A fitted model's guesses for materials that may not exist.

At the ML-r²SCAN level, Sr12Al14O33 (P1) shows an electron effective mass m* of 0.50 m_0.
According to ML-r²SCAN+U, U3PuCe2Ba6O18 (R-3) has an electron effective mass m* of 8.5 m_0.
At the ML-r²SCAN+rVV10 level, Sc7LaBr8Cl16 (C2/m) shows an electron effective mass m* of 5.7 m_0.
According to ML-r²SCAN, Li5TcN4 (Pmmn) has an electron effective mass m* of 1.92 m_0.
At the ML-r²SCAN level, KS2AtO8 (C2/m) shows an electron effective mass m* of 1.93 m_0.
At the ML-r²SCAN level, SrSbF6 (P-1) shows an electron effective mass m* of 3.1 m_0.
According to ML-r²SCAN+rVV10, C32H30N4O4 (P-1) has an electron effective mass m* of 6.6 m_0.
According to ML-r²SCAN, NpCa3N4 (I4/mmm) has an electron effective mass m* of 3.1 m_0.
According to ML-r²SCAN+rVV10, C10H9Cl3N2 (P-1) has an electron effective mass m* of 5.4 m_0.
At the ML-r²SCAN level, ScSO5H (Iba2) shows an electron effective mass m* of 4.3 m_0.
According to ML-r²SCAN+rVV10, C12H10ClISb2 (P-1) has an electron effective mass m* of 2.34 m_0.
At the ML-r²SCAN+U level, SnGe2As4W2O20 (C222_1) shows an electron effective mass m* of 2.32 m_0.
At the ML-r²SCAN+U level, MnCdO2 (I-42d) shows an electron effective mass m* of 0.203 m_0.
At the ML-r²SCAN level, Cu2Tl2Te3 (Pnma) shows an electron effective mass m* of 0.39 m_0.
At the ML-HSE06 with spin-orbit coupling where it matters, over all directions level, Ga3CuO6 (Cm) shows an electron effective mass m* of 3.6 m_0.
According to ML-r²SCAN+rVV10, B15H10Br2O (P-1) has an electron effective mass m* of 4.5 m_0.
At the ML-r²SCAN+rVV10 level, C17H11FN4O3S2 (P-1) shows an electron effective mass m* of 7.5 m_0.
At the ML-r²SCAN+rVV10 level, Pu6Na9RbK2S18 (Cc) shows an electron effective mass m* of 16.9 m_0.
According to ML-r²SCAN+rVV10, GaLiK2As2 (Pbam) has an electron effective mass m* of 0.187 m_0.
According to ML-r²SCAN, RhCa2F7 (P4_2/mmc) has an electron effective mass m* of 2.43 m_0.
According to ML-r²SCAN, TiKCs2F6 (Fm-3m) has an electron effective mass m* of 20.9 m_0.
According to ML-r²SCAN+U, SiNi6B2WO14 (Cmc2_1) has an electron effective mass m* of 9.1 m_0.
According to ML-r²SCAN+U, Y7HfGeW7O32 (P1) has an electron effective mass m* of 5.5 m_0.
According to ML-r²SCAN, CuEr2B4O10 (P2_1/c) has an electron effective mass m* of 16.3 m_0.
At the ML-r²SCAN+rVV10 level, P2S3 (Pnma) shows an electron effective mass m* of 0.56 m_0.
According to ML-r²SCAN, AgBaBS3 (C2/m) has an electron effective mass m* of 0.67 m_0.
At the ML-r²SCAN level, AlSb shows an electron effective mass m* of 0.33 m_0.
According to ML-r²SCAN+rVV10, Sn6TiHfO10 (Pcca) has an electron effective mass m* of 1.06 m_0.
At the ML-r²SCAN+U level, LaCaBaO4 (C2) shows an electron effective mass m* of 4.2 m_0.
At the ML-r²SCAN level, AgPF6 (R-3) shows an electron effective mass m* of 0.64 m_0.
According to ML-r²SCAN+U, Fe4Ga2Rb3K3Si6O24 (P2_1) has an electron effective mass m* of 44 m_0.
At the ML-r²SCAN+rVV10 level, C14Zn8Li2N14 (P21/c) shows an electron effective mass m* of 2.30 m_0.